Approximate values from a learned model for possibly hypothetical materials (not calculations)

GaSi23 (space group Pm-3n) | ML-r2SCAN meta-GGA (remark: without LO-TO splitting) | highest optical phonon frequency at Γ: 486 cm⁻¹
SrFe3(PO4)3 (space group Imma, no. 74) | ML-r2SCAN+U (remark: without LO-TO splitting) | highest optical phonon frequency at Γ: 1141 cm⁻¹
Cu2MnTi2O8 (space group C2/m, no. 12) | ML-r2SCAN meta-GGA (remark: without LO-TO splitting) | highest optical phonon frequency at Γ: 723 cm⁻¹
TmOF (space group P2_1/c, no. 14) | ML-r2SCAN meta-GGA (remark: without LO-TO splitting) | highest optical phonon frequency at Γ: 623 cm⁻¹
NaW2O4F5 (space group P1) | ML-r2SCAN+rVV10 (remark: without LO-TO splitting) | highest optical phonon frequency at Γ: 1032 cm⁻¹
potassium magnesium phosphate (space group P2_1, no. 4) | ML-r2SCAN+U (remark: without LO-TO splitting) | highest optical phonon frequency at Γ: 1138 cm⁻¹
VReO2 (space group Pc, no. 7) | ML-r2SCAN+U (remark: without LO-TO splitting) | highest optical phonon frequency at Γ: 637 cm⁻¹
Rb2CuH4 (space group Cmce) | ML-r2SCAN+rVV10 (remark: without LO-TO splitting) | highest optical phonon frequency at Γ: 1737 cm⁻¹